SrCu4Ag6SnAu5 (space group P4/n) | ML-DFT (r2SCAN) | ε″ (interband, 0.75 eV) 71
CsGaPH (space group P3m1, no. 156) | ML-DFT (r2SCAN) | electron density-of-states effective mass 0.256 m_e